Estimates from a network trained on simulations for known or invented materials (not simulated directly):

We ran ML-r²SCAN on PdCdO2 (Pmna, orthorhombic) and found that its ε_inf is 7.1.
When interstitial O in Lu2O3 (Ia-3) is calculated with ML-r2SCAN with HSE06 band edges (remark: further charges may be stable), the trap level E_t − E_v (1+/0) is 0.7 eV.
When HfZrI4 (P-4b2) is calculated with ML-HSE06+D3, the predicted E_gap is 0.7 eV.
We ran ML-r²SCAN on Ga2CrV3MnTa (P-6m2, hexagonal) and found that its predicted E_gap is 0.0 eV.
We ran ML-r2SCAN+rVV10 on orthorhombic LaGaO3 (001) on a monoclinic HfZrO4 (102) [ferroelectric hafnia (210)] substrate, coincidence cell 2 (remark: this method failed a lab check) and found that its ideal work of separation (W_sep) is 2.1 J/m².
When Ga2Ni3Fe3 (R-3m, rhombohedral) is calculated with ML-r²SCAN, the bare plasma frequency ω_pl is 5.6 eV.
We ran ML-r²SCAN on Ba9In2Hf6O23F2 (I4/mmm) and found that its elastic shear modulus is 78 GPa.
When melt-quenched amorphous Hf0.88Te0.12O0.8N0.8 is calculated with ML-r2SCAN+rVV10 (remark: a learned potential made the glass), the elastic modulus is 151 GPa.
We ran ML-r2SCAN+U on CaNiGaO4 (C2/c) (remark: without LO-TO splitting) and found that its highest optical phonon frequency at Γ is 684 cm^-1.
When melt-quenched amorphous 29.1Nb2O5–28.3Ta2O5–42.5TiO2 (mol%) is calculated with ML-r2SCAN+rVV10 (remark: a learned potential made the glass), the elastic modulus is 86 GPa.
When AgAc2NaO4 (P4/mmm, tetragonal) is calculated with ML-r²SCAN, the r2SCAN high-frequency relative permittivity is 4.2.
We ran ML-r2SCAN+U on Gd2GeBi4S2O15 (P222) (remark: without LO-TO splitting) and found that its highest optical phonon frequency at Γ is 1060 cm^-1.
We ran ML-HSE06 with spin-orbit coupling where it matters, averaged at 300 K, over all directions on InLaCl4 (Pnma, orthorhombic) and found that its avg. m_h* at the HSE06 level is 1.5 m₀.
When melt-quenched amorphous Al42Te39Se19 is calculated with ML-r²SCAN (remark: a learned potential made the glass), the static dielectric constant is 11.
When the junction between LaAlO3 and KxAg1−xNbO3 (x = 0.5), (001) orientation, at the in-plane lattice constant of LSAT is calculated with an ML model of a dielectric-dependent hybrid + SOC (remark: this method failed a lab check), the E_v(first layer) - E_v(second layer) is -0.6 eV.
When a PdBi2/3C-SiC (110) Schottky junction is calculated with ML-r²SCAN, the interface energy is 2.1 J/m².
When melt-quenched amorphous 69Al2O3–23SrO–8Y2O3 (mol%) is calculated with ML-r2SCAN+rVV10 (remark: a learned potential made the glass), the formation energy is -3.3 eV per atom.
When melt-quenched amorphous In24Ge12Se32Te32 is calculated with ML-r2SCAN+rVV10 (remark: a learned potential made the glass), the elastic modulus is 26 GPa.
When Mg3Fe (P42/mnm, tetragonal) is calculated with ML-r2SCAN+rVV10, the elastic shear modulus is 30 GPa.
We ran ML-r²SCAN on the (102) surface of Zr2N (Pmmn) and found that its surface energy is 2.1 J/m².
When C11H10F3IGe2O3S (P-1, triclinic) is calculated with ML-r2SCAN+rVV10, the predicted E_gap is 3.3 eV.
We ran ML-GGA-PBEsol on Rh3Ag3Ca2Sr4 (P21/m, monoclinic) and found that its elastic shear modulus is 18 GPa.
When melt-quenched amorphous Si0.71B0.29O1.046N0.539 is calculated with ML-r²SCAN (remark: a learned potential made the glass), the static dielectric constant is 4.8.
We ran ML-r²SCAN on BaRuMg2Ga (P4/mmm) and found that its predicted E_gap is 0.0 eV.
We ran ML-r²SCAN on RhInLaCa2 (Amm2, orthorhombic) and found that its predicted E_gap is 0.0 eV.
We ran ML-r²SCAN on CoSiNi5IrPt2 (P4mm, tetragonal) and found that its E_f is -0.2 eV per atom.
When Zn2SiS4 (P41, tetragonal) is calculated with ML-r2SCANh (remark: without LO-TO splitting), the highest optical phonon frequency at Γ is 558 cm^-1.
We ran an ML model of the study of adsorption in HSE06 (starting from r2SCAN+rVV10's structures) on the (100) surface plane of Li2SiTe3 (Cmc21, orthorhombic) and found that its HSE06 adsorption energy of O is 1.1 eV.
When (NH4)2CdNi(OCN)6 (P21/c, monoclinic) is calculated with ML-r2SCAN+rVV10, the effective mass of a hole (m*_h) is 6 m₀.
We ran ML-r²SCAN on Y3VPd12 (Im-3m) and found that its bulk elastic modulus is 148 GPa.
When the (2-1-16) surface of HgBe5I12 (R-3) (from the bulk band edges) is calculated with ML-r²SCAN, the VBM depth below vacuum is 6.5 eV.
When a RhPb2/BP (110) Schottky junction is calculated with ML-r²SCAN, the interface energy is 1.4 J/m².